Machine-learning estimates for real and hypothetical materials (not first-principles results)

At the ML-r²SCAN level, Ni2B on 3C-SiC(110) shows an interface energy of 2.01 J/m^2.